Estimates, from a fitted model

For each compound: ML-estimated lattice parameter a [nm]; ML-estimated Debye temperature Θ_D [K]; ML-estimated Young modulus [GPa]; ML-estimated shear modulus [GPa]
CoCuO6Tb2 (R-3c): 0.6257, 399, 170, 64
As5K3Na3O35Ta8 (R32): 0.875, 368, 110, 42.4
GaH9Ni3 (P42/n): 0.5688, 480, 110, 41.3
LaCr0.23Mn0.77O3 (R-3c): 0.5638, 430, 160, 66
Cu3Pd0.9099Zn0.0791N (Pm-3m): 0.4301, 310, 140, 56
AlMn3N (Pm-3m): 0.3870, 484, 210, 85
antiperovskite AlCLa3: 0.5135, 240, 90, 33.9
CO2Rh2Tm (I4/mmm): 0.4906, 316, 140, 56
As2Cu2Ir (P-3m1): 0.4165, 245, 120, 45.2
Nb4P12Pr (Im-3): 0.812, 513, 220, 90
AsEuSn (P4/nmm): 0.4408, 202, 65, 26.3
AsCeNi (P63/mmc): 0.4177, 278, 120, 44.5
CNi2O2Sm (I4/mmm): 0.4467, 384, 170, 65
K1.48Rb1.52Sb2Au3 (R-3m): 0.6154, 134, 26, 9.9
Cu2Ge2Nd (I4/mmm): 0.4127, 345, 140, 55
CrF6Tl (R-3): 0.5571, 221, 35, 15.4
Ce2Ge3Ni (P6/mmm): 0.4526, 288, 120, 47.1
Nb0.88Rh0.12 (Im-3m): 0.4634, 309, 160, 56
FeTlO2 (R-3m): 0.3972, 247, 73, 27.5
K6Mn2O5 (P42/mnm): 0.776, 293, 40, 15.3
KCl0.03Br0.97 (Fm-3m): 0.687, 171, 19, 7.7
ZrSbSn (F-43m): 0.4415, 299, 150, 58
ScCo3C9O9 (P63mc): 0.920, 346, 44, 17.3
O9STi3 (P-3): 0.666, 511, 120, 45.7